# Output of a DFT surrogate for real and hypothetical materials (not simulated directly)

| compound | symmetry | functional | estimated band gap [eV] |
|---|---|---|---|
| C21H12OS2 | No. 13 | ML-r2SCAN+rVV10 | 1.32 |
| MgPb7 | No. 225 | ML-r2SCAN meta-GGA | 0.00 |
| CsBa2Sn5Te10Se6 | No. 99 | ML-r2SCAN+rVV10 | 0.00 |
| C24H32Br2N4O6 | P21/m | ML-r2SCAN+rVV10 | 2.42 |
| Rb6TlGaSb4 | No. 11 | ML-r2SCAN meta-GGA | 0.78 |
| AgPtSe2 | No. 160 | ML-r2SCAN+rVV10 | 0.00 |
| Cr9In5Ni3Au15 | No. 123 | ML-r2SCAN meta-GGA | 0.00 |
| YLi2Sc2Co | No. 139 | ML-GGA-PBEsol | 0.00 |
| BaAu2Y4 | No. 65 | ML-r2SCAN+rVV10 | 0.00 |
| Mo2CuV3 | No. 8 | ML-r2SCAN meta-GGA | 0.00 |
| La4Mn4Ge3O18 | No. 2 | ML-r2SCAN+U | 1.20 |
| Ba5Zr4Ti4Sn3O24 | P-1 | ML-r2SCAN meta-GGA | 1.89 |